We used a machine-learned model to estimate what the named method would give for every value below; these are not calculations or measurements. Some random noise has been added.

For a single PSe2V defect in germanium, we find the estimated HSE06 overall cluster binding energy (all species neutral, positive when more stable than the fully separated parts) to be 5.86 eV.
For an overlayer of Ni(001) on RuO2(110) (rutile structure) with Al at a coverage of 3/4 ML at the buried interface (remark: this method has passed no lab check, and failed one on pairs that react), the estimated r2SCAN+rVV10 relaxed work of adhesion is about 4.02 J/m².
Turning to Pd(111) deposited over B at 1/3 monolayer coverage on Zr-ended ZrB2(0001) (aluminium diboride structure) (remark: not checked against measurements), the estimated r2SCAN relaxed separation energy per unit area amounts to 4.5 J/m2.
Q: What is the estimated HSE06 defect-defect binding energy for the nearest-neighbour pair of a single Be atom replacing La and Se at a site normally held by O in rhombohedral LaAlO3 (remark: all defects neutral)? A: about 1.9 eV.
The predicted interstitial trapping energy for the Ag interstitial added to a dopant-vacancy complex of composition GeV in silicon (remark: all defects neutral), using estimated HSE06, is about 4.53 eV.
Property: segregation energy per atom (most stable interface position minus a position inside the semiconductor); system: interstitial vanadium sitting between the YZn film and the Si(001) surface (remark: an idealized interface); estimated r2SCAN value: -2.2 eV.
Next is the C_Ge substitutional defect directly beside an empty Ge lattice site in SiGe (F-43m), where estimated HSE06 puts the complex binding energy (sum of the two neutral formation energies minus that of the neutral pair) at -0.1 eV.
The value we adopt for the estimated r2SCAN work of separation (relaxed, with the impurity staying on whichever surface gives the lower energy) of the Cu(111)/In2O3(0001) (corundum structure) interface after the addition of C at a dose of 2.5e14 cm^-2 (remark: not checked against measurements) is 1.1 J/m2.
For the interfacial work of separation for the Au(001)/anti-CdI2-type Nb2C(01-12) interface after the addition of 12.2 S atoms per square nanometre (remark: not checked against measurements), the estimated r2SCAN value is 0.29 J/m².
For the neutral complex binding energy of a vacancy on the F sublattice in the first coordination shell of Nb on the Ca sublattice in CaF2 (Fm-3m), estimated HSE06 yields -0.6 eV.
The estimated r2SCAN number for the relaxed work of separation of Bi(0001) on anti-anatase-type Mo2N(100) with 1.71 ML of S between them (remark: not checked against measurements) is 0.2 J/m².
